Neural-network predictions for possibly hypothetical materials (not first-principles results):

orthorhombic MgSiN2 (100)/h-YInO3 (10-10) interface | ML-r2SCAN+rVV10 with HSE06 band edges | valence band offset ΔE_v (positive if lower in YInO3): 1.34 eV
Sr (111) coating on rock salt-type KCl (001) | ML-r2SCAN+rVV10 with HSE06 band edges | n-type SBH: 1.02 eV
TiNbNi2 in P4/mmm | ML-r2SCAN | plasma frequency ω_p: 5.41 eV
BaCaBi4Pd6 in I-42d | ML-r2SCAN | estimated energy gap: 0.00 eV
Ca4HfTi7N12 in R3 | ML-r2SCAN | heat of formation: -1.73 eV atom⁻¹
Zr4Au7Ge6 in Im-3m | ML-r2SCAN | plasma frequency ω_p: 2.61 eV
Sc8CTe3S3 in R-3m | ML-r2SCAN | plasma frequency ω_p: 2.25 eV
Mg2Ge2NP3 in C2, (110)-oriented surface | ML-r2SCAN | surface energy σ: 0.97 J m⁻²